Surrogate-model predictions

tetragonal O<sub>2</sub>Zr (P4<sub>2</sub>/nmc, No. 137), vacancy-assisted diffusion of substitutional S on O sites, q=0 by ML-r2SCAN meta-GGA → migration barrier 2.75 eV
4H-CSi (P6<sub>3</sub>mc, No. 186), vacancy-assisted diffusion of substitutional Ru on Si sites, q=-1 by surrogate r2SCAN meta-GGA → migration barrier 3.54 eV
gallium phosphide (GaP), migration of the vanadium interstitial, q=+2 by surrogate r2SCAN meta-GGA → migration barrier 1.46 eV